Estimates, from a fitted model

For each compound: ML-estimated transverse speed of sound [km·s⁻¹]; ML-estimated hardness [GPa]; ML-estimated highest phonon frequency [cm-1]
ZrZnSb2Pt2 2.16 5.3 216
Li3SbSe4 1.61 1.4 369
TiNbSb 2.69 5.1 271
Ca2ZnSb2 [#194] 2.36 3.0 225
HfRh2 [#227] 2.55 7.0 270
Mg3Ga2Si3O12 4.50 14 1024
Zr2NiI4 [#8] 1.67 2.3 265
LiCuO2 3.23 4.6 639
AlHf2N 3.20 5.0 550
Ta0.01Nb0.99 1.92 0.8 212
Cu2SiO4 3.34 7.4 955
auric iodide 1.08 0.69 183
BaNi1.97Co0.03As2 2.10 3.6 238
Zr0.4Ti0.6 2.57 2.1 213
Y2Ta6Nb5 1.96 3.4 227
YCoSb 2.67 5.9 228
Sr3MoO5Cl2 2.38 2.8 889
TiPdSi 3.63 8 403
Al2(SeO4)3 3.23 5.9 1015
Sr2BeSb2 2.32 2.9 481
KH4NCl2 1.94 0.55 2424
Cu12.81K8Sb28Zn5.19 1.79 2.2 207
MnSnRh 2.13 4.0 225
SmSb6Br3O9 1.94 2.3 658
Sc0.3Ga1.7O3 3.72 12 766
HfSb5 1.85 2.2 188
Ir3Bi2 1.77 4.8 198
Mg2P0.066Si0.374Pb0.55Bi0.01 [#225] 2.91 3.4 284
Bi2Nb3Te6 1.87 2.3 235
Au0.4B1.6O3 3.63 12 1363
HfNiSb 2.31 5.2 236
ZrVFe [#194] 2.61 7.5 301